Surrogate-model predictions

Pd(100) deposited on Ti2C(111) was studied in ML-predicted r2SCAN+rVV10, where its interface separation energy equals 5.7 J/m². GaBO3(10-11) deposited on SrF2(110) was studied in ML-predicted r2SCAN+rVV10, where its interface separation energy equals 0.6 J/m². NbIr3(100) deposited on ErMg(110) was studied in ML-predicted r2SCAN+rVV10, where its interface separation energy equals 4.6 J/m². Within ML-predicted r2SCAN+rVV10, VTc(110) deposited on Cu2SnTe3(010) is found to have an interface separation energy of 2.2 J/m². Within ML-predicted r2SCAN+rVV10, SrAgP(10-14) deposited on K2UO4(001) is found to have an interface separation energy of 0.5 J/m². Co2FeAl(111) deposited on Pt2Si(101) was studied in ML-predicted r2SCAN+rVV10, where its interface separation energy equals 4.3 J/m². PtCoO2(0001) deposited on AlSb(111)B was studied in ML-predicted r2SCAN+rVV10 (remark: this method failed a lab check: work of separation), where its interface separation energy equals 4.6 J/m². Within ML-predicted r2SCAN+rVV10, I4/mmm KrF2(112) on Ama2 Sr2SnS4(010) is found to have an interface separation energy of 1.4 J/m². BiOCl(001) deposited on BaSiN2(010) was studied in ML-predicted r2SCAN+rVV10, where its interface separation energy equals 0.5 J/m². Re(10-11) deposited on MoO3(100) was studied in ML-predicted r2SCAN+rVV10 (remark: this method failed a lab check: work of separation), where its interface separation energy equals 2.1 J/m². Within ML-predicted r2SCAN+rVV10, PtSn(10-10) deposited on TaVO5(100) (remark: this method failed a lab check: work of separation) is found to have an interface separation energy of 0.5 J/m². Ti5Al2C3(0001) deposited on NaLuS2(10-14) was studied in ML-predicted r2SCAN+rVV10 (remark: this method failed a lab check: work of separation), where its interface separation energy equals 1.6 J/m². tetragonal YSi2(103) deposited on SnO2(101) was studied in ML-predicted r2SCAN+rVV10 (remark: this method failed a lab check: work of separation), where its interface separation energy equals 2.3 J/m². Within ML-predicted r2SCAN+rVV10, I41/amd Sn(101) on R-3m MgAl2Se4(0001) (remark: this method failed a lab check: work of separation) is found to have an interface separation energy of 0.3 J/m². Within ML-predicted r2SCAN+rVV10, a Cu3Au(111)/rock salt-type HfC(110) stack (remark: this method has passed no lab check, and failed one on pairs that react) is found to have a work of interfacial separation per unit area of 3.6 J/m². Within ML-predicted r2SCAN+rVV10, HfH2(101) deposited on La2BiO2(103) is found to have an interface separation energy of 1.3 J/m². ScPd3(100) deposited on ZrTe2(0001) was studied in ML-predicted r2SCAN+rVV10, where its interface separation energy equals 1.6 J/m². ZrW2(110) deposited on AgI(110) was studied in ML-predicted r2SCAN+rVV10 (remark: this method failed a lab check: work of separation), where its interface separation energy equals 2 J/m². Au(110) deposited on SiO2(001) (P4_12_12) was studied in ML-predicted r2SCAN+rVV10 (remark: this method failed a lab check: work of separation), where its interface separation energy equals 1.2 J/m². Within ML-predicted r2SCAN+rVV10, Immm Sr2PdO3(001) on R-3m NaHoS2(0001) is found to have an interface separation energy of 0.8 J/m². Within ML-predicted r2SCAN+rVV10, an AgMg(110)/wurtzite-type ZnO(11−20) stack (remark: this method failed a lab check: a work of adhesion's change between two substrates) is found to have a work of interfacial separation per unit area of 1.7 J/m². Mo3B2(100) deposited on Ni(100) was studied in ML-predicted r2SCAN+rVV10, where its interface separation energy equals 4.8 J/m². Within ML-predicted r2SCAN+rVV10, HfW2(100) deposited on AgAlO2(10-10) (remark: this method failed a lab check: work of separation) is found to have an interface separation energy of 2.6 J/m². Within ML-predicted r2SCAN+rVV10, I4/mmm Ba4As2O(001) on C2/c BiVO4(010) is found to have an interface separation energy of 1 J/m².